Estimates, from a fitted model

ML-estimated formation enthalpy [eV/atom]:
Co2TiF | -1.20
Mg2NiSe3 | -1.02
Cs2K3B3Sb2F20 | -2.92
Rb2OsF6 | -2.49
V3Cu3O | -0.57
Fe(BiS2)2 | -0.42
K2Cu3AsSe7 | -0.47
CdCl6Cs4 | -2.08
Br8Er2Mg | -2.05
Ge0.73Si0.27O2 | -2.28
NClO | 0.01
KNi3Se2 | -0.51
Cs3BiSbBr9 | -1.32
Cr5Ge3 | -0.12
LiVO2F2 [Cmcm] | -2.70
GaSiO3 [P-31m] | -2.62
V2.55Mn0.45Si | -0.49
CsAl2 | -0.06
Co0.25Cr0.75N0.97 | -0.55
Y2GeO4 | -3.21
Tb2Sm3H5O5 | -2.46
K3Tb2TlO6 | -2.44
Se3Pb2 | -0.35
GeW3 | 0.00